compound; functional; remark; ideal work of separation [J m⁻²]
orthorhombic ZrSi2 (001) with an orthorhombic V2C (110) overlayer, lattice match 3; ML-r2SCAN+rVV10; this method failed a lab check; 4.34